Surrogate-model predictions

Ca substituting for Hf with P at a site normally held by Hf as its nearest neighbour in m-HfO2 was studied in estimated HSE06, where its energy released by the reaction Ca_Hf(0) + P_Hf(+1) → Ca_Hf–P_Hf(+1) equals 1.07 eV.